Output of a DFT surrogate for possibly hypothetical materials:

In(101) on HfGeO4(001) (scheelite structure) | ML-r2SCAN+rVV10 with HSE06 band edges | electron Schottky barrier 1.41 eV
film of Be(0001) on ZrO2(−111) (baddeleyite structure) | ML-r2SCAN+rVV10 with HSE06 band edges | electron Schottky barrier 1.45 eV
film of Cd(0001) on Zr-terminated CaZrO3(010) (orthorhombic perovskite structure) | ML-r2SCAN+rVV10 with HSE06 band edges | electron Schottky barrier 2.02 eV
film of Ti(0001) on SnO(001) (litharge structure) | ML-r2SCAN+rVV10 with HSE06 band edges | electron Schottky barrier -0.19 eV